Estimated by a model fitted to DFT

[estimated r2SCAN+rVV10] P4/nmm LaOCl(001) on a Fm-3m SrF2(111) substrate: work per unit area to separate the interface into two free surfaces = 0.28 J m⁻²
[estimated r2SCAN+rVV10] Pm-3m Ca3SnO(100) on a F-43m NdPdBi(100) substrate: work per unit area to separate the interface into two free surfaces = 1.29 J m⁻²
[estimated r2SCAN+rVV10] Pm-3n V3Sn(100) on a Pa-3 MgTe2(100) substrate (remark: this method failed a lab check: work of separation): work per unit area to separate the interface into two free surfaces = 2.19 J m⁻²
[estimated r2SCAN+rVV10] Fm-3m Ir(110) on a Pm-3m VIr3(111) substrate: work per unit area to separate the interface into two free surfaces = 5.3 J m⁻²
[estimated r2SCAN+rVV10] Ta(110)–CoO-terminated PtCoO2(01−11) interface (remark: this method has passed no lab check, and failed one on pairs that react): reversible work per unit area to separate the interface into two free surfaces = 4.28 J m⁻²
[estimated r2SCAN+rVV10] P63/mmc Hf(10-11) on Fm-3m Li2O(111) (remark: this method failed a lab check: work of separation): work per unit area to separate the interface into two free surfaces = 1.24 J m⁻²
[estimated r2SCAN+rVV10] P4/nmm LaOBr(001) on a F-43m CdSe(110) substrate: work per unit area to separate the interface into two free surfaces = 0.31 J m⁻²
[estimated r2SCAN+rVV10] Cmcm SrSn(010) on a Pm-3n Nb3Ge(110) substrate: work per unit area to separate the interface into two free surfaces = 1.54 J m⁻²
[estimated r2SCAN+rVV10] Fm-3m Pb(100) on a R-3c Cr2O3(0001) substrate (remark: this method failed a lab check: work of separation): work per unit area to separate the interface into two free surfaces = 1.18 J m⁻²
[estimated r2SCAN+rVV10] P4/nmm WO3(001) on a Fm-3m CaO(100) substrate: work per unit area to separate the interface into two free surfaces = 0.39 J m⁻²
[estimated r2SCAN+rVV10] Pm-3m LaB6(111) on an I4/mcm Zr2Ni(110) substrate: work per unit area to separate the interface into two free surfaces = 2.95 J m⁻²
[estimated r2SCAN+rVV10] P-3m1 Nd2O3(0001) on a R-3m Al4C3(0001) substrate: work per unit area to separate the interface into two free surfaces = 0.96 J m⁻²
[estimated r2SCAN+rVV10] P213 RhSi(110) on Pm-3m ErMg(110): work per unit area to separate the interface into two free surfaces = 3.18 J m⁻²
[estimated r2SCAN+rVV10] P42/mnm FeF2(101) on a Pnnm InS(010) substrate: work per unit area to separate the interface into two free surfaces = 0.98 J m⁻²
[estimated r2SCAN+rVV10] I-42m Cu2ZnSiTe4(103) on a P63mc InN(10-10) substrate: work per unit area to separate the interface into two free surfaces = 0.99 J m⁻²
[estimated r2SCAN+rVV10] C2/m TaSb2(10-1) on Fm-3m LaMg3(111): work per unit area to separate the interface into two free surfaces = 2.2 J m⁻²